Bi₂O₂(SO₄) (space group C2/c, #15), Co interstitial (Coᵢ) / an ML model of the study of a defect (r2SCAN, against HSE06's band edges) (remark: further charges may be stable) / defect formation energy E_f (EF at midgap, most favorable chemical potentials) 2.22 eV
β-Al1.25In0.5Ga0.25O3/β-Ga2O3 on β-Al1.5In0.25Ga0.25O3(001) / an ML model of a dielectric-dependent hybrid + SOC (remark: this method failed a lab check) / Ec(β-Ga₂O₃) - Ec(β-Al₁.₂₅In₀.₅Ga₀.₂₅O₃) -0.39 eV